A fitted model's guesses (not calculations):

ML-r2SCAN+rVV10 gives the Ga_In + In_Ga antisite pair in orthorhombic TlIn2GaSe4 [I222] (charge: 0) a close anti-site pair energy of 0.65 eV.
ML-r2SCAN meta-GGA predicts that triclinic Ga5Fe5Co2Mo12 [P-1] has a plasma energy of 2.19 eV.
ML-r2SCAN meta-GGA predicts that rhombohedral Ba12In7O [R-3] has a B0 of 18.9 GPa.
ML-HSE06 hybrid DFT predicts that substitutional K on the Ba site (K_Ba) in hexagonal BaGeSi3O9 [P-6c2] (remark: further charges may be stable) has an E(-1/0) - E_VBM of 0.57 eV.
ML-r2SCAN+rVV10 predicts that monoclinic Nb2Te9 [C2/c] has an E_form of -0.31 eV atom⁻¹.
ML-r2SCAN+rVV10 gives monoclinic SnSiTe3 [P21/c] a κL (avg., isotopically pure, 300 K, r2SCAN-BTE) of 0.49 W/m-K.
ML-r2SCAN+rVV10 predicts that orthorhombic BiSbSe3(102) surface [Pnma] has an ionization potential (IP) of 5.43 eV.
ML-r2SCAN meta-GGA predicts that the (10-11) surface of Ga2Ge7 [P-6m2] has a F adsorption energy (r2SCAN) of -1.11 eV.
ML-r2SCAN meta-GGA gives tetragonal V4Fe5Ga(112) surface [P4/mmm] a work function Φ of 4.17 eV.
ML-r2SCAN meta-GGA gives a neutral Al vacancy defect (v_Al) in orthorhombic Li5Al2Te2 [Cmce] (under aluminum-rich conditions) a ΔEf of 0.80 eV.
ML-r2SCAN+rVV10 with HSE06 band edges gives the tetragonal ZnIn2Te4(100)/cubic C(110) heterojunction a valence band step from C to ZnIn2Te4 of 1.01 eV.
ML-r2SCAN+rVV10 predicts that tetragonal B8Sb8AsSe7(001) surface [P-42m] has a work function Φ of 4.82 eV.